Rough figures, taken from calculations and perturbed at random.

The entry for the in-film As-on-Si substitution with 7 Ti and 2 Si neighbours at the a-Ti₀.₅₀Si₀.₅₀-on-Si contact (site 6, wide sample 3) records the approximate HSE06 with spin–orbit coupling segregation energy with respect to a bulk site as -0.73 eV.
This section concerns Al for Si in the film (site 11, with 7 Ti and 3 Si as neighbours) at a contact of amorphous Ti0.50(Si,Ge)0.50 on Si0.5Ge0.5, wide sample 3, whose segregation energy with respect to a bulk site in approximate r2SCAN (VASP, relaxed) is about -0.86 eV.
Going by approximate HSE06 with spin–orbit coupling, the segregation energy with respect to a bulk site for indium replacing silicon at site 2 (surrounded by 1 Ti and 4 Si) in atomic plane 2 of sample 7 of an amorphous Ti₀.₅₀Si₀.₅₀ contact on silicon should be about -1.47 eV.
When Se substituting for Si on the film side of the interface between Si and amorphous Ti₀.₅₀Si₀.₅₀ (sample 10, site 9, coordinated by 5 Ti and 1 Si) is treated with approximate r2SCAN (VASP, relaxed), the segregation energy with respect to a bulk site is about -1.62 eV.
Modelling Sn for Si in plane 3 (site 1, with 2 Ge and 2 Si as neighbours) at a contact of amorphous Ti0.50(Si,Ge)0.50 on Si0.5Ge0.5, sample 15 with approximate r2SCAN (VASP, relaxed), one finds that the segregation energy with respect to a bulk site is -0.04 eV.
For a system consisting of the sulfur dopant replacing silicon at site 1 of atomic plane 1 (coordinated by 4 Si) at the interface between silicon and amorphous Ti₀.₃₃Si₀.₆₇, sample 2, the approximate r2SCAN (VASP, relaxed) segregation energy with respect to a bulk site is -1.8 eV.
The approximate r2SCAN (VASP, relaxed) result for the segregation energy with respect to a bulk site of S substituting for Si on the film side of the a-Ti₀.₅₀(Si,Ge)0.50/Si₀.₅Ge₀.₅ contact (site 2, coordinated to 5 Ti, 2 Ge and 1 Si, sample 22) is about -3.1 eV.
According to approximate r2SCAN (Ansatz, unrelaxed), the segregation energy with respect to a bulk site for the gallium dopant replacing silicon at site 2 of atomic plane 3 (coordinated by 4 Si) at the interface between silicon and amorphous Ti₀.₅₀Si₀.₅₀, sample 1 equals about -0.3 eV.
The predicted segregation energy with respect to a bulk site for Sn for Si in plane 4 (site 1, with 1 Ge and 3 Si as neighbours) at a contact of amorphous Ti0.33(Si,Ge)0.67 on Si0.5Ge0.5, sample 4, using approximate r2SCAN (Ansatz, on VASP's structure, k points: 4, spin orbit: False), is 0.08 eV.
For a system consisting of substitutional P on Si site 1 (1 Ti, 1 Ge and 2 Si neighbors) in plane 1 of the amorphous Ti₀.₅₀(Si,Ge)0.50/Si₀.₅Ge₀.₅ interface (sample 3), the approximate r2SCAN (VASP, unrelaxed, k points: 4) segregation energy with respect to a bulk site is -1.19 eV.
This section concerns the phosphorus dopant replacing silicon at site 1 of atomic plane 4 (coordinated by 4 Si) at the interface between silicon and amorphous Ti₀.₃₃Si₀.₆₇, sample 1, whose segregation energy with respect to a bulk site in approximate HSE06 with spin–orbit coupling is -0.54 eV.
Next is the antimony interstitial at site 3 (4 Ti, 3 Ge and 3 Si neighbours) in an amorphous Ti₀.₅₀(Si,Ge)0.50 contact layer on Si₀.₅Ge₀.₅ (sample 17), where approximate HSE06 with spin–orbit coupling puts the segregation energy with respect to a bulk site at about -1.8 eV.
Approximate r2SCAN (VASP, relaxed, force limit: 0.01) segregation energy with respect to a bulk site for As for Si in plane 1 (site 1, with 1 Co and 3 Si as neighbours) at a contact of amorphous Co0.50Si0.50 on Si, sample 2: -0.8 eV.
As for the phosphorus impurity in a cavity of the amorphous Ni₀.₅₀Si₀.₅₀ overlayer at its contact with the silicon substrate (site 2, neighbouring 1 Ni and 6 Si, sample 3), the segregation energy with respect to a bulk site with approximate r2SCAN (VASP, relaxed, k points: 4) comes out at 0.04 eV.
